amorphous Zr<sub>0.46</sub>Al<sub>0.34</sub>Si<sub>0.2</sub>O<sub>1.83</sub> | ML-r2SCAN with HSE06's shift (remark: a learned potential made the glass; this method failed a lab check) | predicted Tauc optical gap 5.45 eV
Ba<sub>3</sub>SiNi<sub>2</sub>Se<sub>5</sub>S<sub>2</sub> (P2/m, #10) | ML-r2SCAN+rVV10 | electron band mass 1.73 m_e